Surrogate-model predictions

[surrogate r2SCAN+rVV10] monoclinic Pt3Si(10-1) with a cubic Laves phase ZrW2(110) overlayer: interface separation energy = 5.52 J m⁻²
[surrogate r2SCAN+rVV10] orthorhombic RbO(001) with a hexagonal TaSi2(10-10) overlayer (remark: this method failed a lab check: work of separation): interface separation energy = 0.44 J m⁻²